Machine-learning estimates for known or invented materials.

Task: estimate the ML-r2SCAN with hybrid band edges result for an a-Mg0.6Hf0.4O1.4 gate dielectric on GaN (remark: a learned potential made the glass; this method failed a lab check).
Answer: conduction band offset (Mg0.6Hf0.4O1.4 relative to GaN) 1.58 eV

Task: estimate the ML-r2SCAN with hybrid band edges result for an a-Mg0.6Hf0.4O1.4 gate dielectric on Ge (remark: a learned potential made the glass; this method failed a lab check).
Answer: conduction band offset (Mg0.6Hf0.4O1.4 relative to Ge) 2.75 eV

Task: estimate the ML-r2SCAN with hybrid band edges result for amorphous Sc0.6Si0.4O1.03N0.44 on GaN (remark: a learned potential made the glass; this method failed a lab check).
Answer: conduction band offset (Sc0.6Si0.4O1.03N0.44 relative to GaN) 2.04 eV

Task: estimate the ML-r2SCAN with hybrid band edges result for amorphous Dy2Hf2O7 on monolayer MoS2 (remark: a learned potential made the glass; this method failed a lab check; 4f levels left out).
Answer: conduction band offset (Dy2Hf2O7 relative to MoS2) 3.14 eV

Q: What does ML-r2SCAN with hybrid band edges give for an a-Y0.9Be0.1O1.45 gate dielectric on 4H-SiC (remark: a learned potential made the glass; this method failed a lab check)?
A: The conduction band offset (Y0.9Be0.1O1.45 relative to 4H-SiC) is 0.06 eV.

Q: What does ML-r2SCAN with hybrid band edges give for an a-Pr0.6Nb0.4O1.9 gate dielectric on GaN (remark: a learned potential made the glass; this method failed a lab check; 4f levels left out)?
A: The conduction band offset (Pr0.6Nb0.4O1.9 relative to GaN) is 1.40 eV.

Task: estimate the ML-r2SCAN with hybrid band edges result for amorphous Sc0.9Al0.1O0.91N0.39 on GaN (remark: a learned potential made the glass; this method failed a lab check).
Answer: conduction band offset (Sc0.9Al0.1O0.91N0.39 relative to GaN) 1.17 eV

Q: What does ML-r2SCAN with hybrid band edges give for an a-V0.7In0.3O2.2 gate dielectric on Si (remark: a learned potential made the glass; this method failed a lab check)?
A: The conduction band offset (V0.7In0.3O2.2 relative to Si) is 0.14 eV.

Task: estimate the ML-r2SCAN with hybrid band edges result for an a-Ge0.9Zr0.1O2 gate dielectric on 4H-SiC (remark: a learned potential made the glass; this method failed a lab check).
Answer: conduction band offset (Ge0.9Zr0.1O2 relative to 4H-SiC) 0.19 eV

Task: estimate the ML-r2SCAN with hybrid band edges result for an a-MgZnO2 gate dielectric on Si (remark: a learned potential made the glass; this method failed a lab check).
Answer: conduction band offset (MgZnO2 relative to Si) -0.03 eV

Task: estimate the ML-r2SCAN with hybrid band edges result for an a-Al0.7Tm0.3O1.5 gate dielectric on GaN (remark: a learned potential made the glass; this method failed a lab check; 4f levels left out).
Answer: conduction band offset (Al0.7Tm0.3O1.5 relative to GaN) 2.20 eV

Q: What does ML-r2SCAN with hybrid band edges give for an a-Ge0.6Ti0.4O2 gate dielectric on 4H-SiC (remark: a learned potential made the glass; this method failed a lab check)?
A: The conduction band offset (Ge0.6Ti0.4O2 relative to 4H-SiC) is 0.43 eV.

Task: estimate the ML-r2SCAN with hybrid band edges result for an a-Ti0.6Er0.4O1.54N0.17 gate dielectric on GaN (remark: a learned potential made the glass; this method failed a lab check; 4f levels left out).
Answer: conduction band offset (Ti0.6Er0.4O1.54N0.17 relative to GaN) 0.73 eV

Q: What does ML-r2SCAN with hybrid band edges give for an a-Ti0.8Si0.2O1.2 gate dielectric on Ga2AsP (remark: a learned potential made the glass; this method failed a lab check)?
A: The conduction band offset (Ti0.8Si0.2O1.2 relative to Ga2AsP) is 0.72 eV.

Task: estimate the ML-r2SCAN with hybrid band edges result for amorphous Ti1O1.22N0.52 on GaN (remark: a learned potential made the glass; this method failed a lab check).
Answer: conduction band offset (Ti1O1.22N0.52 relative to GaN) 0.08 eV

Task: estimate the ML-r2SCAN with hybrid band edges result for an a-Y2Te3 gate dielectric on 4H-SiC (remark: a learned potential made the glass; this method failed a lab check).
Answer: conduction band offset (Y2Te3 relative to 4H-SiC) 0.14 eV

Q: What does ML-r2SCAN with hybrid band edges give for amorphous Be2Nd2O5 on 4H-SiC (remark: a learned potential made the glass; this method failed a lab check; 4f levels left out)?
A: The conduction band offset (Be2Nd2O5 relative to 4H-SiC) is 0.65 eV.

Task: estimate the ML-r2SCAN with hybrid band edges result for an a-Be0.8Si0.2O1.2 gate dielectric on 4H-SiC (remark: a learned potential made the glass; this method failed a lab check).
Answer: conduction band offset (Be0.8Si0.2O1.2 relative to 4H-SiC) 2.21 eV

Q: What does ML-r2SCAN with hybrid band edges give for an a-Y0.8B0.2O0.6N0.6 gate dielectric on GaN (remark: a learned potential made the glass; this method failed a lab check)?
A: The conduction band offset (Y0.8B0.2O0.6N0.6 relative to GaN) is 0.91 eV.

Task: estimate the ML-r2SCAN with hybrid band edges result for amorphous Al2Sn2O7 on monolayer WSe2 (remark: a learned potential made the glass; this method failed a lab check).
Answer: conduction band offset (Al2Sn2O7 relative to WSe2) -1.07 eV

Q: What does ML-r2SCAN with hybrid band edges give for an a-Ta0.9Y0.1O1.75N0.44 gate dielectric on InGaSb2 (remark: a learned potential made the glass; this method failed a lab check)?
A: The conduction band offset (Ta0.9Y0.1O1.75N0.44 relative to InGaSb2) is 1.75 eV.

Task: estimate the ML-r2SCAN with hybrid band edges result for an a-SiO0.8N0.8 gate dielectric on Si (remark: a learned potential made the glass; this method failed a lab check).
Answer: conduction band offset (Si1O0.8N0.8 relative to Si) 2.35 eV

Task: estimate the ML-r2SCAN with hybrid band edges result for an a-Ge0.8Ba0.2O1.8 gate dielectric on GaAs (remark: a learned potential made the glass; this method failed a lab check).
Answer: conduction band offset (Ge0.8Ba0.2O1.8 relative to GaAs) 0.91 eV

Q: What does ML-r2SCAN with hybrid band edges give for an a-BS1.09N0.27 gate dielectric on Si (remark: a learned potential made the glass; this method failed a lab check)?
A: The conduction band offset (B1S1.09N0.27 relative to Si) is 2.06 eV.

Q: What does ML-r2SCAN with hybrid band edges give for an a-BPO4 gate dielectric on 1L MoS2 (remark: a learned potential made the glass; this method failed a lab check)?
A: The conduction band offset (BPO4 relative to MoS2) is 3.30 eV.

Task: estimate the ML-r2SCAN with hybrid band edges result for an a-Ca0.9P0.1O1.15 gate dielectric on 4H-SiC (remark: a learned potential made the glass; this method failed a lab check).
Answer: conduction band offset (Ca0.9P0.1O1.15 relative to 4H-SiC) -0.25 eV

Q: What does ML-r2SCAN with hybrid band edges give for an a-Al0.8Si0.2O0.97N0.42 gate dielectric on InAlAs2 (remark: a learned potential made the glass; this method failed a lab check)?
A: The conduction band offset (Al0.8Si0.2O0.97N0.42 relative to InAlAs2) is 1.84 eV.

Q: What does ML-r2SCAN with hybrid band edges give for an a-P2Zr2O9 gate dielectric on Si3Ge (remark: a learned potential made the glass; this method failed a lab check)?
A: The conduction band offset (P2Zr2O9 relative to Si3Ge) is 2.36 eV.

Task: estimate the ML-r2SCAN with hybrid band edges result for amorphous Sr0.8Ca0.2O1 on monolayer MoS2 (remark: a learned potential made the glass; this method failed a lab check).
Answer: conduction band offset (Sr0.8Ca0.2O1 relative to MoS2) 2.90 eV

Q: What does ML-r2SCAN with hybrid band edges give for an a-Nb0.5Ge0.5O1.37N0.59 gate dielectric on GaN (remark: a learned potential made the glass; this method failed a lab check)?
A: The conduction band offset (Nb0.5Ge0.5O1.37N0.59 relative to GaN) is 0.59 eV.

Q: What does ML-r2SCAN with hybrid band edges give for an a-Lu0.8Si0.2O1.37N0.15 gate dielectric on GaN (remark: a learned potential made the glass; this method failed a lab check)?
A: The conduction band offset (Lu0.8Si0.2O1.37N0.15 relative to GaN) is 1.81 eV.

Task: estimate the ML-r2SCAN with hybrid band edges result for an a-Sc0.5Gd0.5O0.91Pr0.39 gate dielectric on GaN (remark: a learned potential made the glass; this method failed a lab check; 4f levels left out).
Answer: conduction band offset (Sc0.5Gd0.5O0.91Pr0.39 relative to GaN) 0.92 eV